Neural-network predictions for possibly hypothetical materials:

With ML-HSE06 + SOC, we obtain for the aluminum antimonide/In$_{0.25}$Al$_{0.75}$As$_{0.5625}$Sb$_{0.4375}$ heterojunction, (001) orientation, at the in-plane lattice constant of In$_{0.25}$Al$_{0.75}$Sb (remark: this method failed a lab check) a valence-band edge of the first layer above that of the second layer of 0.01 eV.
With ML-HSE06 + SOC, we obtain for the In$_{0.5625}$Al$_{0.4375}$P$_{0.0625}$Sb$_{0.9375}$/InP$_{0.75}$Sb$_{0.25}$ heterojunction, (001) orientation, at the in-plane lattice constant of GaSb (remark: this method failed a lab check) a valence-band edge of the first layer above that of the second layer of 0.49 eV.
With ML-HSE06 + SOC, we obtain for In0.125Al0.5625Ga0.3125As/ZnS0.25Se0.75 on GaAs(001) (remark: this method failed a lab check) a valence-band edge of the first layer above that of the second layer of 0.80 eV.
With ML-HSE06 + SOC, we obtain for the MgS$_{0.1875}$Se$_{0.8125}$/Hg$_{0.375}$Mg$_{0.625}$Se heterojunction, (001) orientation, at the in-plane lattice constant of InP (remark: this method failed a lab check) a valence-band edge of the first layer above that of the second layer of -0.76 eV.
With ML-HSE06 + SOC, we obtain for the In$_{0.5}$Al$_{0.1875}$Ga$_{0.3125}$As/Al$_{0.3125}$Ga$_{0.6875}$P heterojunction, (001) orientation, at the in-plane lattice constant of In$_{0.75}$Al$_{0.25}$As (remark: this method failed a lab check) a valence-band edge of the first layer above that of the second layer of 0.05 eV.
Calculations on the In$_{0.3125}$Ga$_{0.6875}$As/GaAs$_{0.4375}$Sb$_{0.5625}$ heterojunction, (110) orientation, at the in-plane lattice constant of AlAs with ML-HSE06 + SOC (remark: this method failed a lab check) yield a valence-band edge of the first layer above that of the second layer of -0.57 eV.
With ML-HSE06 + SOC, we obtain for In0.6875Al0.0625Ga0.25As/In0.3125Al0.6875As on GaSb(001) (remark: this method failed a lab check) a valence-band edge of the first layer above that of the second layer of 0.17 eV.
Calculations on CdSe/In0.25Al0.75As0.875Sb0.125 on InP(110) with ML-HSE06 + SOC (remark: this method failed a lab check) yield a valence-band edge of the first layer above that of the second layer of -0.62 eV.
Calculations on the In$_{0.1875}$Al$_{0.0625}$Ga$_{0.75}$As/In$_{0.6875}$Al$_{0.0625}$Ga$_{0.25}$As heterojunction, (001) orientation, at the in-plane lattice constant of InAs with ML-HSE06 + SOC (remark: this method failed a lab check) yield a valence-band edge of the first layer above that of the second layer of 0.18 eV.
With ML-HSE06 + SOC, we obtain for Zn0.375Cd0.625Se/AlAs0.625Sb0.375 on In0.125Ga0.875Sb(001) (remark: this method failed a lab check) a valence-band edge of the first layer above that of the second layer of -0.84 eV.
Calculations on the aluminum nitride/In$_{0.125}$Ga$_{0.875}$N heterojunction, (10$\bar{1}$0) orientation, at the in-plane lattice constant of GaN with ML-HSE06 + SOC (remark: this method failed a lab check) yield a valence-band edge of the first layer above that of the second layer of -0.74 eV.
Calculations on the Ge$_{0.875}$Sn$_{0.125}$/Si$_{0.15625}$Ge$_{0.84375}$ heterojunction, (001) orientation, at the in-plane lattice constant of GaAs with ML-HSE06 + SOC (remark: this method failed a lab check) yield a valence-band edge of the first layer above that of the second layer of 0.38 eV.
With ML-HSE06 + SOC, we obtain for the GaAs$_{0.875}$Sb$_{0.125}$/In$_{0.5625}$Al$_{0.4375}$As$_{0.5}$P$_{0.5}$ heterojunction, (001) orientation, at the in-plane lattice constant of InP (remark: this method failed a lab check) a valence-band edge of the first layer above that of the second layer of 0.64 eV.
Calculations on the Al$_{0.25}$Ga$_{0.75}$N/In$_{0.125}$Ga$_{0.875}$N heterojunction, (10$\bar{1}$0) orientation, at the in-plane lattice constant of In$_{0.1875}$Ga$_{0.8125}$N with ML-HSE06 + SOC (remark: this method failed a lab check) yield a valence-band edge of the first layer above that of the second layer of -0.14 eV.
With ML-HSE06 + SOC, we obtain for the In$_{0.125}$Al$_{0.875}$P/In$_{0.1875}$Al$_{0.8125}$As heterojunction, (001) orientation, at the in-plane lattice constant of InP (remark: this method failed a lab check) a valence-band edge of the first layer above that of the second layer of -0.23 eV.
Calculations on the GaAs$_{0.5625}$P$_{0.4375}$/gallium arsenide heterojunction, (110) orientation, at the in-plane lattice constant of GaAs with ML-HSE06 + SOC (remark: this method failed a lab check) yield a valence-band edge of the first layer above that of the second layer of -0.14 eV.
With ML-HSE06 + SOC, we obtain for GaAs0.375Sb0.625/In0.4375Al0.5625As on GaAs(001) (remark: this method failed a lab check) a valence-band edge of the first layer above that of the second layer of 0.97 eV.
With ML-HSE06 + SOC, we obtain for the magnesium oxide/Al$_{0.5}$Ga$_{0.5}$N heterojunction, (0001) orientation, at the in-plane lattice constant of Al$_{0.6875}$Ga$_{0.3125}$N (remark: this method failed a lab check) a valence-band edge of the first layer above that of the second layer of -0.44 eV.
Calculations on the In$_{0.125}$Al$_{0.6875}$Ga$_{0.1875}$N/In$_{0.1875}$Al$_{0.8125}$N heterojunction, (0001) orientation, at the in-plane lattice constant of GaN with ML-HSE06 + SOC (remark: this method failed a lab check) yield a valence-band edge of the first layer above that of the second layer of -0.04 eV.
With ML-HSE06 + SOC, we obtain for the gallium arsenide/In$_{0.25}$Ga$_{0.75}$As$_{0.5625}$Sb$_{0.4375}$ heterojunction, (001) orientation, at the in-plane lattice constant of InP (remark: this method failed a lab check) a valence-band edge of the first layer above that of the second layer of -0.26 eV.
With ML-HSE06 + SOC, we obtain for the In$_{0.125}$Al$_{0.875}$As$_{0.625}$Sb$_{0.375}$/In$_{0.1875}$Al$_{0.8125}$As$_{0.625}$Sb$_{0.375}$ heterojunction, (110) orientation, at the in-plane lattice constant of InP (remark: this method failed a lab check) a valence-band edge of the first layer above that of the second layer of -0.05 eV.
With ML-HSE06 + SOC, we obtain for the In$_{0.5}$Ga$_{0.5}$P/In$_{0.125}$Ga$_{0.875}$As heterojunction, (001) orientation, at the in-plane lattice constant of In$_{0.25}$Ga$_{0.75}$As (remark: this method failed a lab check) a valence-band edge of the first layer above that of the second layer of -0.41 eV.
With ML-HSE06 + SOC, we obtain for the GaP$_{0.375}$Sb$_{0.625}$/indium phosphide heterojunction, (110) orientation, at the in-plane lattice constant of GaAs (remark: this method failed a lab check) a valence-band edge of the first layer above that of the second layer of 0.86 eV.
With ML-HSE06 + SOC, we obtain for the Al$_{0.125}$Ga$_{0.875}$N/zinc oxide heterojunction, (10$\bar{1}$0) orientation, at the in-plane lattice constant of GaN (remark: this method failed a lab check) a valence-band edge of the first layer above that of the second layer of -0.14 eV.
With ML-HSE06 + SOC, we obtain for the In$_{0.625}$Al$_{0.375}$As/In$_{0.125}$Ga$_{0.875}$Sb heterojunction, (001) orientation, at the in-plane lattice constant of InP (remark: this method failed a lab check) a valence-band edge of the first layer above that of the second layer of -1.09 eV.
With ML-HSE06 + SOC, we obtain for In0.5Ga0.5As0.5Sb0.5/In0.8125Al0.1875As on CdSe(001) (remark: this method failed a lab check) a valence-band edge of the first layer above that of the second layer of 0.43 eV.
With ML-HSE06 + SOC, we obtain for In0.9375Ga0.0625As/In0.5Ga0.5As on InP(001) (remark: this method failed a lab check) a valence-band edge of the first layer above that of the second layer of 0.13 eV.
Calculations on the Si$_{0.21875}$Ge$_{0.78125}$/Si$_{0.65625}$Ge$_{0.21875}$Sn$_{0.125}$ heterojunction, (001) orientation, at the in-plane lattice constant of Si$_{0.75}$Ge$_{0.25}$ with ML-HSE06 + SOC (remark: this method failed a lab check) yield a valence-band edge of the first layer above that of the second layer of 0.15 eV.
Calculations on the InAs$_{0.375}$P$_{0.625}$/In$_{0.1875}$Al$_{0.3125}$Ga$_{0.5}$As heterojunction, (001) orientation, at the in-plane lattice constant of InP with ML-HSE06 + SOC (remark: this method failed a lab check) yield a valence-band edge of the first layer above that of the second layer of -0.14 eV.
With ML-HSE06 + SOC, we obtain for the In$_{0.3125}$Ga$_{0.6875}$P/In$_{0.75}$Al$_{0.25}$P heterojunction, (110) orientation, at the in-plane lattice constant of GaP (remark: this method failed a lab check) a valence-band edge of the first layer above that of the second layer of -0.07 eV.
Calculations on Al0.75Ga0.25N/In0.1875Al0.625Ga0.1875N on GaN(0001) with ML-HSE06 + SOC (remark: this method failed a lab check) yield a valence-band edge of the first layer above that of the second layer of -0.21 eV.
With ML-HSE06 + SOC, we obtain for the silicon/silicon heterojunction, (001) orientation, at the in-plane lattice constant of Si$_{0.25}$Ge$_{0.75}$ (remark: this method failed a lab check) a valence-band edge of the first layer above that of the second layer of 0.00 eV.